Rough figures, taken from calculations and perturbed at random

* 4H-SiC (space group P63mc), interstitial N next to interstitial O: approximate HSE06 hybrid DFT (remark: N_i–O_i can rearrange into a lower defect; at or just beyond a band edge in HSE06) (−/3−) charge transition level below the CBM 0.56 eV
* rutile SnO2 (space group P42/mnm), Ca on Sn's site: approximate HSE06 hybrid DFT (remark: the host may rearrange around Ca_Sn(+2)) (2+/+) charge transition level below the CBM 2.85 eV
* monoclinic HfO₂ (space group P2₁/c), F_O-Nb_Hf pair: approximate HSE06 hybrid DFT (remark: some electrons of F_O–Nb_Hf(-3) may be the host's own) (0/3−) charge transition level below the CBM 0.22 eV
* β-Ga₂O₃ (space group C2/m), Li_Ga-Zn_Ga pair: approximate HSE06 hybrid DFT (−/2−) charge transition level below the CBM 2.71 eV
* zinc-blende Si₀.₅Ge₀.₅, B_Si-Va_Si pair, an ordered alloy: approximate HSE06 hybrid DFT (remark: B_Si–v_Si(+1) can rearrange into a lower defect; B_Si–v_Si can rearrange into a lower defect) (+/0) charge transition level below the CBM 1.15 eV
* B1 N1 (space group F4̄3m), C_N-Va_N pair: approximate HSE06 hybrid DFT (remark: C_N–v_N can rearrange into a lower defect) (2+/+) charge transition level below the CBM 4.59 eV
* α-quartz SiO2 (space group P3221), Al on Si's site next to Mg on Si's site: approximate HSE06 hybrid DFT (remark: the host may rearrange around Al_Si–Mg_Si(0)) (0/−) charge transition level below the CBM 5.57 eV
* bixbyite In₂O₃ (space group Ia3̄), Mg_In: approximate HSE06 hybrid DFT (remark: the host may rearrange around Mg_In(+1)) (+/0) charge transition level below the CBM 2.34 eV
* wurtzite GaN (space group P6₃mc), C_Ga-Li_Ga pair: approximate HSE06 hybrid DFT (remark: the host may rearrange around C_Ga–Li_Ga(+2)) (2+/+) charge transition level below the CBM 3.01 eV
* 2H-MoS₂ (space group P6₃/mmc), Va_S-Va_S pair: approximate HSE06 hybrid DFT (remark: v_S–v_S(-3) has its parts in two layers) (−/3−) charge transition level below the CBM 0.6 eV
* A-La₂O₃, Y_La-Oᵢ pair: approximate HSE06 hybrid DFT (0/2−) charge transition level below the CBM 2.84 eV
* baddeleyite (ZrO₂), Ga_Zr-Va_O pair: approximate HSE06 hybrid DFT (2−/3−) charge transition level below the CBM 0.02 eV